Neural-network predictions for known or invented materials (not simulated directly)

crystal & functional & remark & electron barrier from the first layer into the second [eV] \\
\hline
Ga$_{0.4375}$In$_{0.5625}$P/In$_{0.1875}$Al$_{0.8125}$As$_{0.5625}$P$_{0.4375}$ interface, pseudomorphic on AlAs$_{0.3125}$P$_{0.6875}$(001) & ML-HSE06 + SOC & this method failed a lab check & -0.2 \\